Pb on an AlGaN2(0001) substrate; ML-r2SCAN with HSE06 band edges (remark: this method failed a lab check); electron barrier 1.52 eV
orthorhombic MgS4Sc2 [Pbam]; ML-r²SCAN; formation energy -2.01 eV per atom
Er0.6In0.4O1.29N0.14 on 4H-SiC; ML-r2SCAN with hybrid band edges (remark: a learned potential made the glass; this method failed a lab check; 4f levels left out); electron barrier -1.26 eV
Al2O3 covered by CdRu, with 4.5 interfacial O atoms per nm²; ML-r²SCAN (remark: a learned potential made the glass); unrelaxed work of separation 2.10 J/m²
Rb2UO4 [I4/mmm], interstitial Rb, in the growth that favours it most; ML-r2SCAN with HSE06 band edges (remark: further charges may be stable); formation energy with Fermi level in mid gap 0.25 eV
AlSb/Al0.875Ga0.125As0.4375Sb0.5625 interface, (110) orientation, at the in-plane lattice constant of InAs; ML-HSE06 + spin-orbit coupling (remark: this method failed a lab check); hole barrier from the first layer into the second 0.17 eV
monoclinic Au3Ba8Ca16Ge4In2 [C2/m]; ML-r²SCAN; plasma frequency 1.20 eV
MgGa2 on an InAlAs2(001) substrate; ML-r2SCAN with HSE06 band edges (remark: this method failed a lab check); electron barrier 0.39 eV